Estimates from a network trained on simulations for materials that may not exist:

We ran ML-r²SCAN on VO(AsO4) (vanadyl arsenate) (C2, No. 5) (remark: without LO-TO splitting) and found that its ω_max(Γ) is 1021 cm⁻¹.
When the (001) surface of Ca4AgAu5 (P4/mmm) is calculated with ML-r²SCAN, the surface energy σ is 0.8 J/m2.
When BaWO4 (Cmcm) is calculated with ML-r²SCAN, averaged at 300 K, over all directions, the average hole effective mass is 2.4 m_0.
We ran ML-r²SCAN+rVV10 on a (01-12)-oriented surface of K2YScO4 (R-3m, No. 166) and found that its valence band maximum below the vacuum level is 3.8 eV.
When BaAl2CO2 (P-3m1) (temperature: 300) is calculated with ML-r²SCAN, the κ_L (avg., isotopically pure, 300 K, r2SCAN-BTE) is 11 W/m-K.
We ran ML-DD-RSH-CAM with spin-orbit coupling on RaSiTeSe2 (Cm, No. 8) and found that its predicted bandgap energy is 2.7 eV.
We ran ML-r²SCAN+rVV10 on Fr6ZrTe2S12 (R3m, No. 160) and found that its effective mass of electrons is 1.6 m_0.
When amorphous Ta0.9Ge0.1O2.45 on a Si3Ge substrate is calculated with ML-r²SCAN with hybrid band edges (remark: a learned potential made the glass; this method failed a lab check), the conduction band offset (CBO, Ta0.9Ge0.1O2.45 relative to Si3Ge) is 0.9 eV.
When the (01-12) surface of K2Ti(IO3)6 (R-3) (from the bulk band edges) is calculated with ML-r²SCAN, the valence band maximum below the vacuum level is 7.2 eV.
We ran ML-r²SCAN+U on a neutral P vacancy in NpPO4 (P21/c) (P-rich) and found that its energy of formation is 6.9 eV.
We ran ML-r²SCAN on RuCoB (Ima2) and found that its predicted bandgap energy is 0.0 eV.
When In0.1875Al0.6875Ga0.125As/AlAs0.5625P0.4375 on GaAs0.34P0.66(110) is calculated with ML-HSE06 + spin-orbit coupling (remark: this method failed a lab check), the valence-band offset (In0.1875Al0.6875Ga0.125As minus AlAs0.5625P0.4375) is 0.6 eV.
When the (10-12) surface of NiMn(TeO4)2 (P-3m1) (from the bulk band edges) is calculated with ML-r²SCAN+U, the valence band maximum below the vacuum level is 7.5 eV.
We ran ML-r²SCAN on K5P5C6N4 (Pbam, No. 55) and found that its hole effective mass m_h* is 4 m_0.
When non-crystalline GeSiAsTe (atomic ratio Ge:Si:As:Te = 13:41:6:40) is calculated with ML-r²SCAN with HSE06's shift (remark: a learned potential made the glass; this method failed a lab check), the predicted optical band gap (Tauc) is 0.9 eV.
We ran ML-r²SCAN+rVV10 on C8H15ClN2O (P1) (at 300 K) and found that its isotope-pure lattice thermal conductivity (LTC) is 1.6 W/m-K.
We ran ML-PBEsol on the (131) surface of ZrAlCoS (Cmm2) and found that its vacuum work function is 4.0 eV.
We ran ML-HSE06 + spin-orbit coupling on the junction between AlAs1−xPx (x = 0.0625) and GaP1−xSbx (x = 0.375) (substrate: GaSb(001)) (remark: this method failed a lab check) and found that its conduction-band offset (GaP0.625Sb0.375 minus AlAs0.9375P0.0625) is -0.1 eV.
We ran ML-r²SCAN+rVV10 on tetragonal Ti5Si4(100) on cubic YSe(100) (remark: this method failed a lab check) and found that its ideal work of separation (W_sep) is 1.9 J/m2.
When a neutral vacant Si site in Li2Pd5Si (Cmcm, No. 63) (μ_Si at the Si-rich limit) is calculated with ML-r²SCAN, the energy of formation is 3.2 eV.
We ran ML-HSE06 on Mg2Ti3Nb2O12 (P2_1/c, No. 14) and found that its ε_s is 27.
We ran ML-r²SCAN+rVV10 on Bi2Te3 monolayer in contact with Au(110) and found that its unrelaxed separation energy per unit area is 0.9 J/m2.
When the Pd5B2/ZnS(001) metal-semiconductor junction is calculated with ML-r²SCAN with HSE06 band edges (remark: this method failed a lab check), the φ_Bn is 1.5 eV.
We ran ML-r²SCAN on a (115)-oriented surface of Pd15RhBi4 (P4/mmm, No. 123) and found that its surface energy σ is 1.2 J/m2.